ML-DFT (r2SCAN) predicts that LaO3 [P-4m2] has a hole mass of 3.8 m_e.
ML-DFT (r2SCAN) predicts that Co6ScP4 [P-6m2] has a predicted band gap of 0.00 eV.